Estimates, from a fitted model

# ML-estimated volume per atom [Å³/atom]; ML-estimated Debye temperature [kelvin]
Tb3Sb4Au3: 23.7, 231
YAs2Pd: 19.27, 277
S0.32I7.68H8Cu2Cl6N4Nb [Immm]: 22.8, 145
SmH2C3N8.1O5F0.9: 12.66, 303
SrTi2H2O6: 10.85, 458
K3CdH5: 19.07, 267
Gd2SnSe4: 25.9, 214
Cs2CuSn16H26O3F12: 16.09, 175
ReH5N4: 10.12, 279
KCdIn3O6: 13.69, 352
HfSe6Cl6: 28.4, 143
K6Cu9As8O32 [P-1]: 14.10, 315
WS2O8 [Pbam]: 14.32, 258
PtSb4: 26.0, 231
PtAgAu: 16.19, 228
Cr2MnH4O9: 11.01, 366
Ge0.53Si0.47: 21.3, 460
NaZnH2Se2ClO6 [P2/c]: 13.92, 284
H6C7SeIN2F: 13.17, 202
MgCaPdO4: 11.44, 496
K4HgSb0.2As1.8: 38.4, 157
Ga4Cd11(PCl4)4: 25.7, 193
K3Nb2BiSe11: 28.7, 163
Y2Al9NiGe2: 18.17, 411